Please note that all values here are machine-learned estimates of the indicated method's results, not actual calculations or measurements. Some random noise has been added.

For a system consisting of a nearest-neighbor P_Ga–Ti_Ga pair in CuAu-type GaInAs2 (ordered alloy), the estimated HSE06 binding energy (positive if they attract) (between neutral defects) is 0.52 eV.
The predicted relaxed adhesion energy (work per area to split the interface, minimized over which surface keeps the impurity) for Bi (0001) on W-terminated WC (0001) with chlorine at 1.71 monolayer coverage where the two meet (remark: not checked against measurements), using estimated r2SCAN, is 0.18 J/m².
The estimated r2SCAN segregation energy (energy change on moving the dopant from inside the semiconductor to its most stable interface site) for a single arsenic atom replacing Si located at the Si (111)/Ni5Ga3 boundary (remark: an idealized interface) is about -0.46 eV.
Our estimated HSE06 estimate of the binding energy (isolated defects minus complex) for neutral pair from neutral constituents for Bi on S's site next to interstitial Nb in zinc-blende ZnS (F-43m) is about 3.8 eV.
We consider the Cr3Si/SiGe (110) interface with a single silver interstitial (remark: an idealized interface), for which the estimated r2SCAN segregation energy (best interface site versus semiconductor bulk, negative values favour pile-up) is -2.36 eV.
The estimated HSE06 data give the association energy for neutral defects (energy released on pairing) for the zirconium-oxygen pair (Zr_Ge–Oᵢ) in diamond-cubic germanium (Fd3̄m, No. 227) as 2.4 eV.
Estimated segregation energy (minimum dopant energy over interface sites minus its energy within the semiconductor) for gallium on the Si sublattice at the buried interface of LuSi (CrB type)-covered SiGe (001) (remark: an idealized interface) (estimated r2SCAN): -1.3 eV.
With the estimated r2SCAN+rVV10 functional, the work of separation for the Co (0001)/MgGa2O4 (001) interface with manganese at a coverage of 0.39 ML (remark: this method failed a lab check: a work of adhesion's change between two substrates) works out to about 1.39 J/m².
We consider Al on C's site next to interstitial Pd in C (Fd-3m), for which the estimated HSE06 binding energy of the complex (positive = bound) for neutral defects is 6.33 eV.
In estimated r2SCAN, the interface segregation energy (lowest-energy interface site minus semiconductor bulk site) associated with interstitial molybdenum at the interface that Ge (001) forms with amorphous TiZrO4 (remark: an idealized interface; a learned potential made the glass) is about -1.50 eV.
The predicted relaxed interfacial work of separation for the Mo (110)/Mo2N (001) stack with 6.5e14 atoms/cm² of zirconium between the layers (remark: not checked against measurements), using estimated r2SCAN, is about 2.5 J/m².
Next is the Hf$_{Zn}$–Bi$_{Te}$ center in ZnTe, where estimated HSE06 puts the complex binding energy (neutral pair from neutral constituents, energy cost of separating the pair) at 2.26 eV.
